# Properties predicted by machine learning for real and hypothetical materials (not simulated directly)

formula & symmetry & functional & energy separation between the two lowest conduction bands [eV] \\
\hline
HgIn2Te2Se2 & P1, no. 1 & ML-r2SCAN+rVV10 & 1.3 \\
C7H13O3 & P-1, no. 2 & ML-r2SCAN+rVV10 & 0.2 \\
RbTbO2 & I41/amd, no. 141 & ML-DFT-r2SCAN & 0.6 \\
C8F24Br4N2Hg & Cmc21, no. 36 & ML-r2SCAN+rVV10 & 0.1 \\
Ba2Sr2SbAsS & P21/c, no. 14 & ML-r2SCAN+rVV10 & 0.1 \\
AgGaO2 (silver gallate) & P21/c, no. 14 & ML-r2SCAN+rVV10 & 2.9 \\
Ba6Bi3As & P21/c, no. 14 & ML-r2SCAN+rVV10 & 0.4 \\
Ca2RhF8 & C2/m, no. 12 & ML-DFT-r2SCAN & 2.9 \\
CaBi2Pa2O9 & P-1 & ML-DFT-r2SCAN & 0.1 \\
Ag3SbS3 (silver orthothioantimonite) & R3c, no. 161 & ML-DFT-r2SCAN & 0.5 \\
Rb2B12H12 (rubidium closo-dodecaborate) & Fm-3, no. 202 & ML-DFT-r2SCAN & 1.0 \\
NaCoPtO4 & Pmmn, no. 59 & ML-DFT-r2SCAN & 0.0 \\
Ba2OF2 & P42/nmc, no. 137 & ML-DFT-r2SCAN & 0.6 \\
GaMnF6 & P312, no. 149 & ML-DFT-r2SCAN & 3.0 \\
Pb8CaB6N12 & Pm-3m, no. 221 & ML-DFT-r2SCAN & 0.2 \\
Mg3SrTi4O12 & I4mm, no. 107 & ML-DFT-r2SCAN & 0.1 \\
BaErSb2S6 & P21/c, no. 14 & ML-r2SCAN+rVV10 & 0.0 \\
Bi15PtV16O64 & I-4m2 & ML-DFT-r2SCAN & 1.0 \\
Np2AtCl5 & I4/mcm & ML-r2SCAN+rVV10 & 0.0 \\
NaAlAgF5 & P2/m, no. 10 & ML-DFT-r2SCAN & 2.4 \\
Cd3SiO5 & Cm & ML-DFT-r2SCAN & 3.5 \\
Mg2Ge9C3N8O6F12 & C2/m, no. 12 & ML-r2SCAN+rVV10 & 0.3 \\
CaAgAsO4 & Pnma, no. 62 & ML-DFT-r2SCAN & 1.5 \\
Ti2Ag6TeCl12F6 & P-1, no. 2 & ML-r2SCAN+rVV10 & 0.1 \\